# Predictions of a model fitted to DFT for real and hypothetical materials (not first-principles results)

[ML-r²SCAN] TbMnN₂ (#38): electrical resistivity at 300 K = 79 μΩ cm
[ML-r²SCAN] RhPdB (Fdd2): electrical resistivity at 300 K = 23.1 μΩ cm
[ML-r²SCAN] ZrNiP (#156): electrical resistivity at 300 K = 41.9 μΩ cm
[ML-r²SCAN] Ti₅Pt₂B₈ (#71): electrical resistivity at 300 K = 29.9 μΩ cm
[ML-PBEsol+SOC] LaSmSeS (#123): electrical resistivity at 300 K = 20.7 μΩ cm
[ML-r²SCAN] Sr6Mg23 (Fm-3m): electrical resistivity at 300 K = 48 μΩ cm
[ML-PBEsol+SOC] BaRh₂P₂ (#139): electrical resistivity at 300 K = 33.7 μΩ cm
[ML-GGA-PBEsol] Ta3CrCuNi2Mo21 (P-6m2): electrical resistivity at 300 K = 29.2 μΩ cm
[ML-r²SCAN] Mg₂Ni₄C₃N₆ (#6): electrical resistivity at 300 K = 48 μΩ cm
[ML-r²SCAN] LiCuP (#8): electrical resistivity at 300 K = 21.8 μΩ cm
[ML-r²SCAN] Ca₂Ni₂Sn₃ (#12): electrical resistivity at 300 K = 23.6 μΩ cm
[ML-r²SCAN] HfV₂B₂ (#139): electrical resistivity at 300 K = 13.6 μΩ cm